Mg2Ce2N3 [C2/m], (101) surface
functional: ML-DFT-r2SCAN
surface energy: 0.99 J m⁻²

tetragonal TaNb4Fe4Si4 [I4/m]
functional: ML-DFT-r2SCAN
estimated energy band gap: 0.00 eV